Machine-learning estimates, not calculations

BiOCl(001)/Li₂AgSb(110) was studied in surrogate r2SCAN+rVV10, where its interfacial work of separation equals 0.52 J m-2.
YPt₂(111)/ZrB₁₂(111) was studied in surrogate r2SCAN+rVV10, where its interfacial work of separation equals 4.75 J m-2.
Within surrogate r2SCAN+rVV10, Si₂CN₄(100)/AgYTe₂(001) is found to have an interfacial work of separation of 0.81 J m-2.
Within surrogate r2SCAN+rVV10, K₂S(110)/PbSb₂O₆(101̄1) is found to have an interfacial work of separation of 1.2 J m-2.
Within surrogate r2SCAN+rVV10, F-43m BeS(110) on R-3m KLuS2(0001) is found to have an interfacial work of separation of 0.24 J m-2.
Within surrogate r2SCAN+rVV10, Im-3m W(110) on P21/m Bi2In4S9(100) (remark: this method failed a lab check: work of separation) is found to have an interfacial work of separation of 1.67 J m-2.
PdCu₃(100)/K₂SnCl₆(100) was studied in surrogate r2SCAN+rVV10 (remark: this method failed a lab check: work of separation), where its interfacial work of separation equals 0.38 J m-2.
R-3m LaSb5O12(10-14) on P-31m PbSb2O6(10-11) was studied in surrogate r2SCAN+rVV10, where its interfacial work of separation equals 0.85 J m-2.